# Surrogate-model predictions for known or invented materials (not first-principles results)

| Compound | Space group | Functional | Reflectance at a wavelength of 550 nm [%] |
|---|---|---|---|
| MgBa₄Sn₆ | I4̄2m | ML-DFT-r2SCAN | 46.8 |
| Ni₂Pd₃Au | P4mm | ML-DFT-r2SCAN | 66.3 |
| BaSrAuGe3 | Fmmm | ML-DFT-r2SCAN | 44.2 |
| ScAsS | P4/nmm | ML-DFT-r2SCAN | 46.0 |
| Mo₂RhAu | P4/mmm | ML-DFT-r2SCAN | 64.1 |
| YIrIn₅ | P4/mmm | ML-DFT-r2SCAN | 56.6 |
| Sc4Pd2Zn5 | P2/m | ML-DFT-r2SCAN | 55.4 |
| RuMo₄ | C2/m | ML-DFT-r2SCAN | 63.2 |
| Ti₇Al₄Bi₇O₃₀ | C2/m | ML-r2SCAN+U | 20.8 |
| Zr₄GeP₃Ru₄ | I4̄m2 | ML-DFT-r2SCAN | 51.5 |
| ZrF₃Sb₂C₂ | P3m1 | ML-DFT-r2SCAN | 36.6 |
| Mg₂TiGeN | P4/mmm | ML-r2SCAN+rVV10 | 42.8 |